Estimated by a model fitted to DFT

Formula; Functional; Remark; Result
CuAu(110) [P4/mmm]/PtSi(011) [Pnma] stack; ML-estimated r2SCAN+rVV10; -; work of separation (WoS) 2.52 J/m²
YZn(100) [Pm-3m]/Rh(110) [Fm-3m] stack; ML-estimated r2SCAN+rVV10; -; work of separation (WoS) 4.95 J/m²
TbN(100) [Fm-3m]/SnO2(100) [P42/mnm] stack; ML-estimated r2SCAN+rVV10; -; work of separation (WoS) 1.39 J/m²
AuZn(110) [Pm-3m]/AlF3(01-12) [R-3c] stack; ML-estimated r2SCAN+rVV10; this method failed a lab check: work of separation; work of separation (WoS) 0.37 J/m²
YNi2(100) [Fd-3m]/ZrO2(001) [P42/nmc] stack; ML-estimated r2SCAN+rVV10; this method failed a lab check: work of separation; work of separation (WoS) 2.43 J/m²
Ba2CaWO6(112) [I4/m]/LaLuO3(100) [Pnma] stack; ML-estimated r2SCAN+rVV10; -; work of separation (WoS) 2.48 J/m²
CuAl2(101) [I4/mcm]/PtAl(100) [P213] stack; ML-estimated r2SCAN+rVV10; -; work of separation (WoS) 2.88 J/m²
Nb2GaC(0001) [P63/mmc]/BaSiO3(001) [P212121] stack; ML-estimated r2SCAN+rVV10; this method failed a lab check: work of separation; work of separation (WoS) 0.98 J/m²
Pnma NiGe(101) on P6/mmm YSi2(10-10); ML-estimated r2SCAN+rVV10; -; work of separation (WoS) 2.41 J/m²
Dy(10-10) [P63/mmc]/TaSi2(10-10) [P6422] stack; ML-estimated r2SCAN+rVV10; -; work of separation (WoS) 3.4 J/m²
NbAs(001) [I41md]/Sc2C(0001) [P-3m1] stack; ML-estimated r2SCAN+rVV10; -; work of separation (WoS) 3.1 J/m²
P-3m1 HfS2(0001) on Fm-3m Cs2GeF6(110); ML-estimated r2SCAN+rVV10; -; work of separation (WoS) 0.19 J/m²
I4/mcm Ta2Si(211) on F-43m BP(100); ML-estimated r2SCAN+rVV10; this method failed a lab check: work of separation; work of separation (WoS) 3.84 J/m²
Cu2CdGeS4(010) [Pmn21]/CaPtO3(010) [Cmcm] stack; ML-estimated r2SCAN+rVV10; -; work of separation (WoS) 0.87 J/m²
film of Ag(001) on anti-CdI2-structured Nb2C(0001); ML-estimated r2SCAN+rVV10; this method has passed no lab check, and failed one on pairs that react; interfacial cleavage energy 3.17 J/m²
Bi(01-12) [R-3m]/Mo5Si3(110) [I4/mcm] stack; ML-estimated r2SCAN+rVV10; -; work of separation (WoS) 2.19 J/m²
film of Pd(001) on berlinite-structured AlPO4(10−12); ML-estimated r2SCAN+rVV10; this method failed a lab check: a work of adhesion's change between two substrates; interfacial cleavage energy 0.8 J/m²
film of Pt(111) on ζ-Fe2N-structured Mo2C(110); ML-estimated r2SCAN+rVV10; this method has passed no lab check, and failed one on pairs that react; interfacial cleavage energy 4.54 J/m²
Co2Si(001) [Pnma]/NbTe2(20-1) [C2/m] stack; ML-estimated r2SCAN+rVV10; -; work of separation (WoS) 1.28 J/m²
ErSb(100) [Fm-3m]/ScPd3(100) [Pm-3m] stack; ML-estimated r2SCAN+rVV10; -; work of separation (WoS) 2.41 J/m²
WC(10-11) [P-6m2]/TiIr3(110) [Pm-3m] stack; ML-estimated r2SCAN+rVV10; -; work of separation (WoS) 5.99 J/m²
Fm-3m LaTe(100) on Im-3m Li(110); ML-estimated r2SCAN+rVV10; -; work of separation (WoS) 0.73 J/m²
ZnSnO3(11-20) [R3c]/Te(10-10) [P3121] stack; ML-estimated r2SCAN+rVV10; -; work of separation (WoS) 0.39 J/m²
Nb5Se4(110) [I4/m]/MnPd(110) [P4/mmm] stack; ML-estimated r2SCAN+rVV10; -; work of separation (WoS) 1.77 J/m²